AgMg (110) coating on bixbyite-type In₂O₃ (110) | ML-r2SCAN+rVV10 (remark: this method failed a lab check) | work of separation 1.81 J/m²
Th₂N₂Se (P3̄m1, trigonal), (101̄0) slab | ML-r²SCAN | ionization potential 5.23 eV
Ca in the Ti matrix (T = 550 K) | ML-r²SCAN | free energy of segregation to grain boundaries -0.33 eV
BiLa₈Se₇ (Fm3̄m, cubic) | ML-r²SCAN | formation energy -2.12 eV per atom
Se₀.₅₃S₀.₄₁As₀.₀₆ glass | ML-r2SCAN with HSE06's shift (remark: a learned potential made the glass; this method failed a lab check) | predicted Tauc gap 1.77 eV
KCuP (F-43m) | ML-PBEsol | formation energy -0.11 eV per atom
Bi-II, Sc in dilute solid solution | ML-r2SCAN+rVV10 | heat of solution from its element -0.58 eV
Hf₀.₅La₀.₄₄Ti₀.₀₆O₁.₇₈ glass | ML-r2SCAN+rVV10 (remark: a learned potential made the glass) | Young's modulus 107 GPa
TiCa₆Se₈ (Fm3̄m, cubic) | ML-r2SCAN and r2SCAN+rVV10 | static dielectric constant 14.6
LaB (R-3m) | ML-r2SCAN+rVV10 | bulk modulus 52 GPa
Ta (110) coating on Ti-terminated PbTiO₃ (100) | ML-r2SCAN+rVV10 with HSE06 band edges | electron barrier 0.29 eV
Ca4SiTe2 (Cc), neutral Te vacancy, Te-rich | ML-r²SCAN | formation energy 4.24 eV
Ba2Mg3Li2In (Cm) | ML-r²SCAN | predicted band gap 0.00 eV
SrCeMnSnO6 (P1) | ML-HSE06 | predicted band gap 2.06 eV
NbHf₂B₂ (P4/mbm, tetragonal), Nb vacancy diffusion, path: the easiest | ML-r2SCAN on a learned potential's paths | migration barrier 2.48 eV
R-3m RbNdSe2(10-14) on I-42m Cu2HgSiTe4(110) | ML-r2SCAN+rVV10 with HSE06 band edges (remark: 4f levels left out) | valence offset (film less substrate) -0.75 eV
Te₀.₈₉Zr₀.₁₁Ox glass | ML-r2SCAN+rVV10 (remark: a learned potential made the glass) | density 5.49 g/cm³
InAs/In₀.₇₅Al₀.₂₅As₀.₇₅Sb₀.₂₅ heterojunction (substrate: InP(001)) | ML-HSE06 + SOC (remark: this method failed a lab check) | hole barrier from the first layer into the second -0.16 eV
amorphous SiO2/HfO2 with an oxide layer of Ce | ML-r²SCAN (remark: a learned potential made the glass; this method failed a lab check; the HfO2 is largely crystalline) | threshold shift -0.486 V
RhNi₂Cr (P4/mmm, tetragonal) | ML-r²SCAN | bulk modulus 200 GPa
MgS12As4P12F31 (P1) | ML-HSE06+D3 | formation energy -1.73 eV per atom
Zr3Cu4Si2 on Si(001) | ML-r²SCAN | interface energy 0.65 J/m²
K4Ba3Ra6Na2O12 (P1) | ML-r²SCAN | static dielectric constant 25.4
Ba₁₂As₂P₄Se₃ (I4̄2d, tetragonal) | ML-r2SCAN+rVV10 (remark: without LO-TO splitting) | highest zone-center phonon frequency 216 cm⁻¹